formula	method	remark	zero-frequency dielectric constant
glassy La2O3–BaO–Bi2O3 (28 mol% La2O3, 48.5 mol% BaO, 23.5 mol% Bi2O3)	ML-DFT-r2SCAN	a learned potential made the glass	18